Cu(111) on YF3(001) (β-YF3 structure) was studied in ML-r2SCAN+rVV10 with HSE06 band edges, where its electron barrier equals 4.50 eV. Within ML-r2SCAN+rVV10 with HSE06 band edges, Os(0001) on BaF2(110) (fluorite structure) is found to have an electron barrier of 3.91 eV. Within ML-r2SCAN, a neutral O vacancy in Rb4Hf5O12 [P-3m1] (O-rich) is found to have a formation energy of 6.61 eV. Within ML-r2SCAN, Y2CTaN5 [Cmc21, no. 36] is found to have a formation energy of -1.29 eV per atom. Within ML-r2SCAN with hybrid band edges, a film of a-Al0.8Ba0.2O0.85P0.37 on 1L-MoS2 (remark: a learned potential made the glass; this method failed a lab check) is found to have an electron barrier of 2.46 eV. Within ML-r2SCAN+rVV10, B-terminated rhenium diboride-type ReB2 (0001) with a Re (0001) overlayer (remark: this method failed a lab check) is found to have a work of separation of 4.34 J/m². Within ML-HSE06, ordered In0.5Al1.5Te3 [P32, no. 145] is found to have an electronic permittivity of 7.49. amorphous Ge oxynitride with 37% N was studied in ML-HSE06 (remark: a learned potential made the glass), where its estimated gap with tail states equals 3.31 eV.